Surrogate-model predictions

Compound & Space group & Case & Method & Remark & +1/0 ionization level above the VBM [eV] \\
\hline
monoclinic HfO2 & P21/c & Sn_Hf-Cr_i complex & surrogate HSE06 & shallow levels aren't counted & 3.69 \\